ML estimates for known or invented materials:

| compound | symmetry | case | method | remark | result |
|---|---|---|---|---|---|
| Al2AsP | No. 115 | point defect C_P, growth conditions giving the lowest defect formation energy | ML-r2SCAN+rVV10 with HSE06 band edges | further charges may be stable | formation energy ΔEf with the Fermi level at the center of the bandgap 1.25 eV |
| monoclinic BiVO4(11-1)/cubic Ge(100) heterojunction | - | - | ML-r2SCAN+rVV10 with HSE06 band edges | - | ΔEv (BiVO4 relative to Ge) -2.79 eV |
| orthorhombic KAuO2(011)/orthorhombic Rh2O3(100) heterojunction | - | - | ML-r2SCAN+rVV10 with HSE06 band edges | - | ΔEv (KAuO2 relative to Rh2O3) -1.03 eV |
| CdGa2Te4 | No. 109 | - | ML-HSE06 | - | estimated bandgap energy 1.80 eV |